Estimated by a model fitted to DFT

tetragonal SnO2(100) on hexagonal BaAgSb(10-12); ML-estimated r2SCAN+rVV10; work of separation: 1.14 J/m²
orthorhombic TiGe2(010) on hexagonal NbAu2(11-20); ML-estimated r2SCAN+rVV10; work of separation: 2.98 J/m²
hexagonal ScB2(10-11) on orthorhombic PbCl2(001); ML-estimated r2SCAN+rVV10 (remark: this method failed a lab check: work of separation); work of separation: 1.14 J/m²
cubic PbTe(100) on tetragonal NiF2(100); ML-estimated r2SCAN+rVV10; work of separation: 0.52 J/m²
monoclinic YTaO4(010) on hexagonal CdS(10-10); ML-estimated r2SCAN+rVV10; work of separation: 0.61 J/m²
Mg(0001) coating on WO3(010); ML-estimated r2SCAN+rVV10 (remark: this method failed a lab check: a work of adhesion's change between two substrates); work of separation: 1.92 J/m²
tetragonal Hf2Ge(112) on cubic ZrMo2(111); ML-estimated r2SCAN+rVV10; work of separation: 5.35 J/m²
CuAu-I-type MnPt(110) on hexagonal Zr5Si3(10-10); ML-estimated r2SCAN+rVV10; work of separation: 3.75 J/m²
hexagonal Zr5Si3(10-10) on Pu2C3-type Y2C3(100); ML-estimated r2SCAN+rVV10; work of separation: 2.71 J/m²
cubic HfN(100) on rhombohedral KLaTe2(10-14); ML-estimated r2SCAN+rVV10 (remark: this method failed a lab check: work of separation); work of separation: 0.84 J/m²
P63/mmc Re(0001) on Fm-3m HfO2(111); ML-estimated r2SCAN+rVV10 (remark: this method failed a lab check: work of separation); work of separation: 1.35 J/m²
rhombohedral Bi4Te3(10-14) on trigonal Se(10-10); ML-estimated r2SCAN+rVV10; work of separation: 0.34 J/m²